# Output of a DFT surrogate for known or invented materials

At the ML-r2SCAN level, amorphous SiO2/HfO2 with a mixed-oxide dipole layer (75% Ho, 25% W) (remark: a learned potential made the glass; this method failed a lab check; the HfO2 is largely crystalline) shows a threshold voltage shift of -0.231 V.

At the ML-r2SCAN level, amorphous SiO2/HfO2 with an oxide layer of 50% Eu and 50% Ti (remark: a learned potential made the glass; this method failed a lab check; the HfO2 is largely crystalline) shows a threshold voltage shift of -0.224 V.